La$_2$Rh$_3$AuAs$_4$ [P3m1]; ML-r2SCAN meta-GGA; plasma energy ħω_p 3.62 eV
HfZrCa3 [Cmcm]; ML-r2SCAN meta-GGA; plasma energy ħω_p 2.08 eV
Mg$_3$AuY$_3$Li$_2$ [P$\bar{6}$2m]; ML-r2SCAN meta-GGA; plasma energy ħω_p 3.16 eV
InCr2Te4 [Fd-3m]; ML-r2SCAN+rVV10; plasma energy ħω_p 2.11 eV
Pd$_8$SbP$_2$ [Pm]; ML-r2SCAN meta-GGA; plasma energy ħω_p 3.38 eV
Zr3Ir2Ti4 [Cccm]; ML-r2SCAN meta-GGA; plasma energy ħω_p 2.55 eV
Gd$_6$PtP$_2$Se$_3$ [C2/m]; ML-r2SCAN meta-GGA; plasma energy ħω_p 2.39 eV
Ta$_4$Bi [P4/nmm]; ML-r2SCAN meta-GGA; plasma energy ħω_p 3.95 eV
Ni$_9$Sn$_2$Ge [P4/mmm]; ML-r2SCAN meta-GGA; plasma energy ħω_p 1.94 eV
Hf$_{10}$Ga$_6$N [P$\bar{3}$1m]; ML-r2SCAN meta-GGA; plasma energy ħω_p 2.43 eV
CuAu$_4$Ge [C2/m]; ML-r2SCAN meta-GGA; plasma energy ħω_p 6.34 eV
Ba2Pt2Zn [I4/mmm]; ML-r2SCAN meta-GGA; plasma energy ħω_p 3.56 eV
Ca$_4$PoSb$_3$Ru$_4$ [P4/nmm]; ML-r2SCAN meta-GGA; plasma energy ħω_p 2.50 eV
Ca4Rh7P6 [Im-3m]; ML-r2SCAN meta-GGA; plasma energy ħω_p 2.58 eV
Zr4Mn7Si6 [Im-3m]; ML-r2SCAN meta-GGA; plasma energy ħω_p 1.82 eV
CaFe$_3$C [Pm$\bar{3}$m]; ML-r2SCAN meta-GGA; plasma energy ħω_p 2.19 eV
Cu$_3$Te$_2$ [Ibam]; ML-r2SCAN meta-GGA; plasma energy ħω_p 3.73 eV
CoPt [C2/m]; ML-r2SCAN meta-GGA; plasma energy ħω_p 5.95 eV
Y$_2$VCo$_3$ [P4/mmm]; ML-r2SCAN meta-GGA; plasma energy ħω_p 3.04 eV
Sc3AsAl2 [P4/mmm]; ML-r2SCAN meta-GGA; plasma energy ħω_p 3.42 eV
BaNi$_2$CuGa$_4$ [R$\bar{3}$m]; ML-r2SCAN meta-GGA; plasma energy ħω_p 4.83 eV
Zr6LiRu5 [Immm]; ML-r2SCAN meta-GGA; plasma energy ħω_p 3.31 eV
ScCu4Al8 [I4/mmm]; ML-r2SCAN meta-GGA; plasma energy ħω_p 4.41 eV
Ag$_2$MnTaS$_4$ [P$\bar{6}$m2]; ML-r2SCAN meta-GGA; plasma energy ħω_p 1.55 eV